Properties predicted by machine learning for real and hypothetical materials (not simulated directly)

Zn(0001) on KTaO3(110) (cubic perovskite structure) by ML-r2SCAN+rVV10 with HSE06 band edges -> electron barrier -0.46 eV
Fe(110)/SiC(110) (zinc blende structure) by ML-r2SCAN+rVV10 with HSE06 band edges -> electron barrier 0.49 eV
V(110)/SnO2(110) (rutile structure) by ML-r2SCAN+rVV10 with HSE06 band edges -> electron barrier -0.49 eV
Ni(001)/AlN(10−10) (wurtzite structure) by ML-r2SCAN+rVV10 with HSE06 band edges -> electron barrier 3.22 eV